Estimated by a model fitted to DFT

Calculations on Mo on Ga's site next to interstitial H in zinc-blende GaAs (F-43m) with surrogate HSE06 yield an association energy (positive = bound) for Mo_Ga^• + H_i^• ⇌ (Mo_Ga-H_i)^•• of 0.1 eV.
With ML-predicted r2SCAN, we obtain for diffusion of interstitial aluminum in zinc-blende ZnS (q=+3) a migration barrier of 1.52 eV.
With surrogate r2SCAN, we obtain for carbon-vacancy-assisted migration of carbon-site chromium in rock-salt titanium monocarbide a migration barrier of 4.87 eV.
With estimated HSE06, we obtain for the strontium-gallium pair (Sr_Al–Ga_Al) in alpha-aluminium oxide (R-3c) an association energy (positive = bound) for Ga_Al^× + Sr_Al′ ⇌ (Ga_Al-Sr_Al)′ of 0.06 eV.
Calculations on Cu on Hf's site next to Sn on Hf's site in monoclinic HfO2 (P21/c) with ML-estimated HSE06 (remark: shallow levels aren't counted) yield a (2-/1-) charge transition level above the VBM of 2.02 eV.
With ML-estimated HSE06, we obtain for Au migration by the interstitial mechanism in CaF2 (Fm-3m) (fluorite-type, charge -1) a migration barrier of 1.13 eV.
With ML-estimated HSE06, we obtain for the vacancy-yttrium pair (V_In–Y_In) in bixbyite indium sesquioxide an association energy (positive = bound) for Fermi level at the host's own trapped hole's level of 0.37 eV.
With estimated HSE06, we obtain for the nitrogen-boron pair (N_i–B_C) in 4H-silicon carbide an association energy (positive = bound) for Fermi level in the middle of the gap of 1.24 eV.
Calculations on the nitrogen-calcium pair (N_O–Ca_Si) in α-quartz silicon dioxide (P3_221) with ML-estimated HSE06 yield an association energy (positive = bound) for Ca_Si^× + N_O^• ⇌ (Ca_Si-N_O)^• of 3.72 eV.
With surrogate HSE06, we obtain for the nickel-copper pair (Ni_i–Cu_i) in h-boron nitride an association energy (positive = bound) for Cu_i^• + Ni_i^• ⇌ (Cu_i-Ni_i)^•• of -0.8 eV.
With ML-estimated HSE06, we obtain for phosphorus-vacancy-assisted migration of phosphorus-site fluorine in zinc-blende gallium(III) phosphide (q=-1) a migration barrier of 2.69 eV.
With estimated r2SCAN, we obtain for W migration by the interstitial mechanism in ZrO2 (P21/c) (monoclinic, charge +1) a migration barrier of 2.85 eV.
With ML-estimated r2SCAN, we obtain for oxygen-vacancy-assisted migration of oxygen-site silicon in rutile stannic oxide (q=0) a migration barrier of 2.66 eV.
Calculations on the nitrogen-strontium pair (N_i–Sr_Ga) in alpha-gallium(III) nitride with estimated HSE06 (remark: shallow levels aren't counted) yield a (1+/2+) charge transition level above the VBM of 0.92 eV.
Calculations on C on Si's site next to C on Si's site in β-Si3N4 (P63/m) with surrogate HSE06 (remark: shallow levels aren't counted) yield a (0/1+) charge transition level above the VBM of 1.32 eV.
With ML-predicted HSE06, we obtain for interstitial Li next to interstitial Si in diamond cubic Si (Fd-3m) an association energy (positive = bound) for Li_i^• + Si_i^•• ⇌ (Li_i-Si_i)^••• of -0.4 eV.
Calculations on Hf on Y's site next to Mg on Y's site in cubic Y2O3 (Ia-3) with surrogate HSE06 (remark: shallow levels aren't counted) yield a (0/1+) charge transition level above the VBM of 0.72 eV.
Calculations on C migration by the interstitial mechanism in AlN (P63mc) (wurtzite, charge 0) with estimated HSE06 yield a migration barrier of 1.69 eV.
Calculations on Lu migration by the interstitial mechanism in La2O3 (P-3m1) (hexagonal, charge +3) with ML-estimated r2SCAN yield a migration barrier of 1.54 eV.
With ML-predicted HSE06, we obtain for the fluorine-chromium pair (F_i–Cr_i) in beta-gallia (C2/m) (remark: shallow levels aren't counted) a (1+/2+) charge transition level above the VBM of 1.75 eV.
With surrogate r2SCAN, we obtain for Zr migration by the vacancy mechanism in Au (Fm-3m) (fcc, on Au's site, paired with a vacancy of Au) a migration barrier of 0.95 eV.
Calculations on the molybdenum-copper pair (Mo_Sc–Cu_Sc) in cubic scandium(III) oxide with estimated HSE06 yield an association energy (positive = bound) for Cu_Sc′′ + Mo_Sc^• ⇌ (Cu_Sc-Mo_Sc)′ of 0.86 eV.
Calculations on the vacancy-molybdenum pair (V_Si–Mo_Si) in sinoite (disilicon dinitride oxide) with ML-estimated HSE06 yield an association energy (positive = bound) for Fermi level at the conduction band minimum of -1.14 eV.
With ML-estimated HSE06, we obtain for the carbon-silicon pair (C_i–Si_Ti) in tetragonal strontium titanium oxide (I4/mcm) an association energy (positive = bound) for Fermi level in the middle of the gap of 0.78 eV.
Calculations on the indium-gallium pair (In_Mg–Ga_Mg) in MgO (magnesia) (Fm-3m) with estimated HSE06 (remark: shallow levels aren't counted) yield a (0/2+) charge transition level above the VBM of 5.19 eV.
Calculations on Sn migration by the interstitial mechanism in CdTe (F-43m) (zinc-blende, charge 0) with ML-r2SCAN yield a migration barrier of 0.7 eV.
With ML-HSE06, we obtain for the carbon-tellurium pair (C_i–Te_Ge) in germanium-I (remark: shallow levels aren't counted) a (0/1+) charge transition level above the VBM of 0.47 eV.
Calculations on Ni migration by the interstitial mechanism in C (Fd-3m) (diamond-cubic, charge +1) with surrogate r2SCAN yield a migration barrier of 0.44 eV.
Calculations on the vacancy-niobium pair (V_Mo–Nb_Mo) in 2H-molybdenum(IV) sulfide (P6_3/mmc) with surrogate HSE06 (remark: shallow levels aren't counted) yield a (2-/1-) charge transition level below the CBM of 0.79 eV.
With ML-estimated HSE06, we obtain for the vacancy-boron pair (V_Al–B_Al) in zinc-blende aluminum arsenide an association energy (positive = bound) for B_Al^× + V_Al′ ⇌ (B_Al-V_Al)′ of 0.14 eV.
With ML-HSE06, we obtain for the nickel-arsenic pair (Ni_i–As_Se) in 2H-tungsten diselenide an association energy (positive = bound) for As_Se′ + Ni_i^• ⇌ (As_Se-Ni_i)^× of 0.58 eV.
With ML-r2SCAN, we obtain for copper-vacancy-assisted migration of copper-site oxygen in fcc copper a migration barrier of 0.7 eV.